Estimated by a model fitted to DFT

| Formula | Symmetry | Case | Functional | Result |
|---|---|---|---|---|
| Si2N2O | Cmc21 | Te migration by the vacancy mechanism, orthorhombic, on N's site, paired with a vacancy of N, charge +2 | ML-predicted r2SCAN | migration energy 4.4 eV |
| CaF2 | - | Be_int in charge state +2, fluorite-type | estimated HSE06 | energy barrier for diffusion (excluding formation) 0.96 eV |
| zinc-blende ZnSe | - | 0 state of diffusing Te interstitials | ML-estimated HSE06 | hopping barrier for long-range diffusion 0.73 eV |
| zinc-blende GaP | - | diffusing Ta interstitials carrying total charge +1 | ML-r2SCAN | kinetic barrier to long-range diffusion 1.5 eV |
| HfO2 | - | 0 state of Si in interstitial configuration, monoclinic | surrogate HSE06 | rate-limiting migration barrier 2.24 eV |
| AlAs | F-43m | C on As moving with a neighbouring V_As [0], zinc-blende | estimated HSE06 | migration barrier 2.64 eV |
| TiO2 | - | +2 state of Co_i, rutile | estimated r2SCAN | migration barrier 0.64 eV |
| WC-type TaN | - | vacancy-assisted B on N sites (with V_N) | ML-r2SCAN | migration barrier 4.53 eV |
| HfZrO4 | Pc | +6 state of mobile interstitial Cr, ordered ferroelectric | ML-predicted r2SCAN | migration barrier 2.28 eV |
| ZnTe | - | Mn(i), q = +2, zinc-blende | estimated HSE06 | activation energy for migration 0.66 eV |
| zinc-blende InP | - | interstitial Ru atoms [0] | surrogate HSE06 | migration barrier 1.01 eV |
| cuprite Cu2O | - | Zr_i in charge state +4 | ML-HSE06 | long-range migration barrier 1.06 eV |
| rutile SnO2 | - | Te_O + V_O complex, q = +2 | ML-r2SCAN | migration enthalpy 2.63 eV |
| Si | Fd-3m | +2 state of Se_Si–V_Si pair, diamond-cubic | ML-estimated r2SCAN | hopping barrier for long-range diffusion 1.57 eV |
| Ge | Fd-3m | Si_int(+2), diamond-cubic | surrogate r2SCAN | migration barrier 1.05 eV |
| rutile GeO2 | - | As on interstitial sites in charge state +3 | estimated HSE06 | diffusion barrier 1.88 eV |